Estimates for ideal, clean interfaces

Q: What does surrogate r2SCAN+rVV10 give for R-3m PdCoO2(01-15) on I-42d CuGaTe2(110) (remark: this method failed a lab check: work of separation)?
A: The work of separation is 1.47 J/m^2.

Q: What does surrogate r2SCAN+rVV10 give for a film of Fm-3m Ag (110) on Cc Cu<sub>2</sub>SiS<sub>3</sub> (010) (remark: this method failed a lab check: work of separation)?
A: The work of separation is 1.02 J/m^2.